Q: What does ML-r2SCAN give for the Si(110)/NbCrN interface?
A: The energy per unit interface area is 0.5 J m⁻².

Task: estimate the ML-r2SCAN result for the α-Ga$_{2}$O$_{3}$(11-20)/YNi$_{3}$ interface.
Answer: energy per unit interface area -3.2 J m⁻²

Q: What does ML-r2SCAN give for the 4H-SiC(0001)/Fe$_{3}$Si interface?
A: The energy per unit interface area is 2.9 J m⁻².

Task: estimate the ML-r2SCAN result for the AlGaSb$_{2}$(110)/TaSi$_{2}$ interface.
Answer: energy per unit interface area 1.5 J m⁻²

Q: What does ML-r2SCAN give for the N-terminated diamond(110)/HfGa$_{3}$ interface?
A: The energy per unit interface area is 4.9 J m⁻².

Task: estimate the ML-r2SCAN result for TaC on H-terminated diamond(001).
Answer: energy per unit interface area 2.6 J m⁻²

Q: What does ML-r2SCAN give for the ZnO(10-10)/MgPd interface?
A: The energy per unit interface area is -0.9 J m⁻².

Q: What does ML-r2SCAN give for Tl on GaN(0001)?
A: The energy per unit interface area is 1.6 J m⁻².

Q: What does ML-r2SCAN give for the Si(001)/LaB$_{6}$ interface?
A: The energy per unit interface area is 1.6 J m⁻².

Task: estimate the ML-r2SCAN result for the diamond(111)/RuSb interface.
Answer: energy per unit interface area 3.6 J m⁻²

Task: estimate the ML-r2SCAN result for the Ga$_{2}$AsSb(001)/V$_{3}$Pd interface.
Answer: energy per unit interface area 0.6 J m⁻²

Q: What does ML-r2SCAN give for the AlGaN$_{2}$(0001)/Ni$_{2}$Ge interface?
A: The energy per unit interface area is 1.7 J m⁻².

Q: What does ML-r2SCAN give for the ZnTe(110)/Zr$_{2}$Ga interface?
A: The energy per unit interface area is 0.3 J m⁻².

Q: What does ML-r2SCAN give for the SiGe(110)/TiB interface?
A: The energy per unit interface area is 1.2 J m⁻².

Q: What does ML-r2SCAN give for the GaN(0001)/Ti$_{3}$Cu$_{4}$ interface?
A: The energy per unit interface area is -0.3 J m⁻².

Task: estimate the ML-r2SCAN result for the InAlP$_{2}$(001)/HfB$_{2}$ interface.
Answer: energy per unit interface area 1.5 J m⁻²

Q: What does ML-r2SCAN give for the Ga$_{2}$AsP(001)/LaGa$_{2}$ interface?
A: The energy per unit interface area is 0.2 J m⁻².

Q: What does ML-r2SCAN give for the ZnTe(001)/Zr$_{2}$Si interface?
A: The energy per unit interface area is 0.4 J m⁻².

Q: What does ML-r2SCAN give for Zr2Rh on 3C-SiC(001)?
A: The energy per unit interface area is 1.1 J m⁻².

Task: estimate the ML-r2SCAN result for CoIn2 on Si(110).
Answer: energy per unit interface area 0.6 J m⁻²

Task: estimate the ML-r2SCAN result for the GaP(110)/Ta$_{2}$Co interface.
Answer: energy per unit interface area 0.7 J m⁻²

Q: What does ML-r2SCAN give for CuGa2 on F-terminated diamond(111)?
A: The energy per unit interface area is -4.8 J m⁻².

Q: What does ML-r2SCAN give for the InAlP$_{2}$(110)/Ta$_{5}$Si$_{3}$ interface?
A: The energy per unit interface area is 1.3 J m⁻².

Task: estimate the ML-r2SCAN result for TaSi2 on AlGaAs2(001).
Answer: energy per unit interface area 1.6 J m⁻²